Calculated results with some random noise added

crystal & symmetry & system & functional & remark & result \\
\hline
beta-Si$_{3}$N$_{4}$ & - & complex of C substituting for N and Mg substituting for Si & approximate HSE & C_N–Mg_Si can rearrange into a lower defect & (1+/0) defect level above the top of the valence band 0.26 eV \\
4H-SiC & P6$_{3}$mc & complex of Cl substituting for C and Sc substituting for Si & approximate HSE & - & (0/1-) defect level above the top of the valence band 3.17 eV \\
alpha-quartz SiO2 & P3221 & S on O's site next to Zr on Si's site & approximate HSE & the host may rearrange around S_O–Zr_Si(+2) & (2+/1+) defect level above the top of the valence band 1.62 eV \\
monoclinic HfO2 & P21/c & Si on Hf's site next to Ti on Hf's site & approximate HSE & - & (1-/2-) defect level above the top of the valence band 4.46 eV \\
zinc-blende ZnS & F$\bar{4}$3m & complex of Cl substituting for S and a H interstitial defect & approximate HSE & Cl_S–H_i(+2) is lower with its parts further apart & (2+/0) defect level above the top of the valence band 1.19 eV \\
hexagonal La2O3 & P-3m1 & N on O's site next to interstitial H & approximate HSE & - & (0/2-) defect level above the top of the valence band 4.1 eV \\